Estimates, from a fitted model

For each compound: ML-estimated highest optical mode frequency [meV]; ML-estimated thermal conductivity [W/(m K)]; ML-estimated bulk modulus B [GPa]
RbFeGe2Br12 | 36.6, 0.70, 12.8
CuLiC₂ | 245, 9.3, 39.7
ScInS₃ | 45.8, 2.64, 46.4
Sc₂SeO₆ | 105, 6.2, 165
NaV₂KO₄F₄ | 118, 1.59, 36.2
GaAs0.85Sb0.15 | 33.1, 11.7, 71
La0.008V0.99Bi0.992P0.01O4 | 116, 1.86, 83
Zn₂Sb₁.₉P₀.₁O₇ | 110, 3.93, 175